Calculated results with some random noise added

## baddeleyite-type hafnium dioxide, complex formed by Zr replacing Hf and the O vacancy
approximate HSE06 results
pairing energy (positive means attraction) for Zr$_\text{Hf}$[0] + V$_\text{O}$[+] ⇌ (Zr$_\text{Hf}$–V$_\text{O}$)[+]: -0.24 eV